orthorhombic Sr2RuIrGe2 [Ibam] by ML-r²SCAN+rVV10 => interband ε2 (1 eV) 16.4
rhombohedral Mg4Pd2Al [R-3m] by ML-r2SCAN => interband ε2 (1 eV) 36.8
tetragonal Ba2Cu3AuSb4 [P-4m2] by ML-r2SCAN => interband ε2 (1 eV) 11.1
MnTi4Te8 [P63/mmc] by ML-r2SCAN => interband ε2 (1 eV) 15.0
monoclinic Au4InGaBi2 [P2/m] by ML-r2SCAN => interband ε2 (1 eV) 43.6
rhombohedral Fe20Co2Ge6Pd3 [R-3m] by ML-r2SCAN => interband ε2 (1 eV) 28.4
orthorhombic Ta3Mo2B6 [Cmmm] by ML-r2SCAN => interband ε2 (1 eV) 40.2
Zr3Sc2Ge2P6Au9 [P4mm] by ML-r2SCAN => interband ε2 (1 eV) 28.9
tetragonal Sc2Ni2Sb [P4/mbm] by ML-r2SCAN => interband ε2 (1 eV) 32.7
monoclinic Mg2TiIn3Ag9Au3 [C2/m] by ML-r2SCAN => interband ε2 (1 eV) 51.4
orthorhombic Y5Co2In4 [Pbam] by ML-r2SCAN => interband ε2 (1 eV) 30.9
hexagonal Ge2NbN4 [P6_3/mmc] by ML-r2SCAN => interband ε2 (1 eV) 0.91
tetragonal La2Si5NiPd3Pt9 [P-4m2] by ML-r2SCAN => interband ε2 (1 eV) 35.7
Ca2As3 [Immm] by ML-r²SCAN+rVV10 => interband ε2 (1 eV) 6.4
cubic La3Mg4In2GaIr2 [Fm-3m] by ML-r2SCAN => interband ε2 (1 eV) 28.1
rhombohedral NbMg3Ga3 [R-3m] by ML-r2SCAN => interband ε2 (1 eV) 19.0
orthorhombic Ba3Ga6Tc20Hg10 [Fmmm] by ML-r2SCAN => interband ε2 (1 eV) 36.2
cubic MnCoZnGa [F-43m] by ML-r2SCAN => interband ε2 (1 eV) 13.3
tetragonal Ta7Mo [P4/mmm] by ML-r2SCAN => interband ε2 (1 eV) 12.6
tetragonal YRuOsP2 [I-4m2] by ML-r2SCAN => interband ε2 (1 eV) 19.6
tetragonal InSi2 [I4/mmm] by ML-r2SCAN => interband ε2 (1 eV) 16.1
BaLiGa3 [Imma] by ML-r2SCAN => interband ε2 (1 eV) 23.3
orthorhombic Cu5Sc2Ge [Pbam] by ML-r2SCAN => interband ε2 (1 eV) 36.1
tetragonal In2BiGa [P-4m2] by ML-r²SCAN+rVV10 => interband ε2 (1 eV) 48.2
tetragonal Al10V2Ir9Pt3 [I4/mmm] by ML-r2SCAN => interband ε2 (1 eV) 32.3
tetragonal ScAu3Zn2 [P4/mmm] by ML-r2SCAN => interband ε2 (1 eV) 36.1
Pd4AuAl [C2/m] by ML-r2SCAN => interband ε2 (1 eV) 29.1
orthorhombic Ir2Cu2Zn3 [Ibam] by ML-r2SCAN => interband ε2 (1 eV) 36.8
tetragonal Ag2GaSnSe4 [I-4] by ML-r²SCAN+rVV10 => interband ε2 (1 eV) 1.73
orthorhombic Ta36Ga7SnMo21 [Fmmm] by ML-r2SCAN => interband ε2 (1 eV) 45.1
tetragonal CaPtW [P4/nmm] by ML-r2SCAN => interband ε2 (1 eV) 18.4
tetragonal BaAuIn2Sn [I4mm] by ML-r2SCAN => interband ε2 (1 eV) 22.6